ML estimates (not first-principles results):

compound	symmetry	theory	result
Cs2Tl2Cu2Si3Te8S2	C2/c	ML-r2SCAN+rVV10	hole effective mass 1.5 m₀
V(TeH)F	P212121	ML-r2SCAN	hole effective mass 3 m₀
KCrSnS4	Pm	ML-r2SCAN+rVV10, averaged at 300 K	avg. mh* 1.4 m₀
CaCrGe2O6	P21/c	ML-r2SCAN+U	hole effective mass 14 m₀
Hf5Ti11O32	I-4m2	ML-r2SCAN+rVV10	hole effective mass 5 m₀
GaN2P3O10·2H2O	P2/c	ML-r2SCAN+rVV10	hole effective mass 9 m₀
GaCrTaO6	P42nm	ML-r2SCAN+U	hole effective mass 2.6 m₀
Pt2HfS6	P1	ML-r2SCAN+rVV10	hole effective mass 1.4 m₀